{"compound": "CuPd(110) deposited on SrO(110) (rock salt type)", "method": "ML-r2SCAN+rVV10 with HSE06 band edges", "electron barrier height [eV]": 2.2}
{"compound": "Mo(110) deposited on WO3(010) (monoclinic tungsten trioxide type)", "method": "ML-r2SCAN+rVV10 with HSE06 band edges", "electron barrier height [eV]": -0.1}
{"compound": "CuZn(110) on Mg-ended KMgF3(001) (cubic perovskite structure)", "method": "ML-r2SCAN+rVV10 with HSE06 band edges", "electron barrier height [eV]": 4.8}
{"compound": "RuAl(110) deposited on AlN(10−10) (wurtzite type)", "method": "ML-r2SCAN+rVV10 with HSE06 band edges", "electron barrier height [eV]": 3.1}
{"compound": "Ni(001) on La2O3(0001) (A-type sesquioxide structure)", "method": "ML-r2SCAN+rVV10 with HSE06 band edges", "electron barrier height [eV]": 1.9}
{"compound": "Pb(111) deposited on LiF(110) (rock salt type)", "method": "ML-r2SCAN+rVV10 with HSE06 band edges", "electron barrier height [eV]": 5.9}
{"compound": "Co(0001) deposited on SiO2(111) (α-cristobalite structure)", "method": "ML-r2SCAN+rVV10 with HSE06 band edges", "electron barrier height [eV]": 4.7}
{"compound": "NiAl(110) deposited on SrMoO4(112) (scheelite type)", "method": "ML-r2SCAN+rVV10 with HSE06 band edges", "electron barrier height [eV]": 0.8}
{"compound": "Ni(001) deposited on ZnO(11−20) (wurtzite type)", "method": "ML-r2SCAN+rVV10 with HSE06 band edges", "electron barrier height [eV]": 0.2}
{"compound": "CuAu(101) deposited on La2O3(0001) (A-type sesquioxide type)", "method": "ML-r2SCAN+rVV10 with HSE06 band edges", "electron barrier height [eV]": 2.7}
{"compound": "Ga(010) deposited on CaZrO3(001) (orthorhombic perovskite type)", "method": "ML-r2SCAN+rVV10 with HSE06 band edges", "electron barrier height [eV]": 1.6}
{"compound": "Sn(100) deposited on MgAl2O4(001) (spinel type)", "method": "ML-r2SCAN+rVV10 with HSE06 band edges", "electron barrier height [eV]": 3.4}
{"compound": "NiAl(110) on ZnO(11−20) (wurtzite structure)", "method": "ML-r2SCAN+rVV10 with HSE06 band edges", "electron barrier height [eV]": -0.1}
{"compound": "Au(111) deposited on SrO(001) (rock salt type)", "method": "ML-r2SCAN+rVV10 with HSE06 band edges", "electron barrier height [eV]": 3.3}
{"compound": "La(111) deposited on CaWO4(112) (scheelite type)", "method": "ML-r2SCAN+rVV10 with HSE06 band edges", "electron barrier height [eV]": 0.8}
{"compound": "Al(111) on BaSO4(100) (baryte structure)", "method": "ML-r2SCAN+rVV10 with HSE06 band edges", "electron barrier height [eV]": 2.6}